Rough figures, taken from calculations and perturbed at random.

The entry for 1L GaSe on a W (110) electrode (remark: the sheet didn't stay whole) records the approximate r2SCAN+rVV10 unrelaxed work of separation as 2.08 J/m².
With approximate r2SCAN+rVV10, the unrelaxed work of separation for 1L WSSe (Se side down) on a ZrSiSe electrode is 0.2 J/m².
Our approximate r²SCAN estimate of the unrelaxed work of separation for the crystalline Ti3Cd–amorphous ZrO2 interface (remark: a learned potential made the glass) is about 3.8 J/m².
In the approximate r2SCAN+rVV10 description of monolayer InSe on Ti(10-10) (remark: the sheet didn't stay whole), the unrelaxed work of separation is 5.0 J/m².
Density functional theory with approximate r2SCAN+rVV10 puts the unrelaxed work of separation for 1L phosphorene on a Ta (111) electrode (remark: the sheet didn't stay whole) at 6.32 J/m².
In the case of the crystalline Re–amorphous ZrO2 interface, interfacial oxygen 4.5 nm⁻² (remark: a learned potential made the glass), the unrelaxed work of separation from approximate r²SCAN is about 2.03 J/m².
[approximate r²SCAN] The unrelaxed work of separation for largely disordered NbY on amorphous HfO2 with 2 O/nm² between them (remark: a learned potential made the glass) is 4.1 J/m².
When BaOs on amorphous HfO2 (remark: a learned potential made the glass) is treated with approximate r²SCAN, the unrelaxed work of separation is about 2.37 J/m².
In approximate r²SCAN, the unrelaxed work of separation associated with the AuTi–amorphous SiO2 interface (remark: a learned potential made the glass) is 0.66 J/m².
The table lists the approximate r²SCAN unrelaxed work of separation for the NiRe–amorphous HfSiO4 interface (remark: a learned potential made the glass) as 1.2 J/m².
We report the approximate r2SCAN+rVV10 unrelaxed work of separation for monolayer MoSSe (Se side down) on TiTe2 as about 0.53 J/m².
With the approximate r2SCAN+rVV10 functional, the unrelaxed work of separation for 1L HfS2 on a NiAl (110) electrode works out to 0.8 J/m².
For the unrelaxed work of separation for CrSi3 on amorphous Al2O3 (remark: a learned potential made the glass), the approximate r²SCAN value is 1.6 J/m².
Next is 1L PtSe2 on a Re (0001) electrode, where approximate r2SCAN+rVV10 puts the unrelaxed work of separation at about 1.84 J/m².
Note on monolayer GaTe on Td-MoTe2: unrelaxed work of separation with approximate r2SCAN+rVV10 is 0.14 J/m².
Question: For 1L PdSe2 on a Sb (01-12) electrode, what is the unrelaxed work of separation in approximate r2SCAN+rVV10? Answer: about 0.6 J/m².
